All results below come from a machine-learned surrogate that estimates what the named method would give; none is a calculation or measurement. Some random noise has been added.

Density functional theory with ML-estimated HSE06 hybrid DFT puts the binding energy E_b for neutral pair from neutral constituents (energy released on pairing) for Br on O's site next to C on O's site in theta-Al2O3 (C2/m) at about 3.0 eV.
When silicon-site tantalum paired with nitrogen-site bromine in beta-silicon nitride is treated with ML-estimated HSE06 hybrid DFT, the binding energy (energy cost of separating the pair) for neutral pair from neutral constituents is 1.0 eV.
The impurity-modified work of separation that ML-estimated r2SCAN meta-GGA assigns to the Bi(0001)-on-Al-terminated V$_2$AlC(0001) interface carrying 1.3e15 atoms/cm² of Mn (remark: not checked against measurements) is 2.0 J m-2.
We report the ML-estimated HSE06 hybrid DFT pairing energy for neutral pair from neutral constituents (energy released on pairing) for a vacancy of O next to vanadium on Hf's site in monoclinic HfO2 (P21/c) as 0.6 eV.
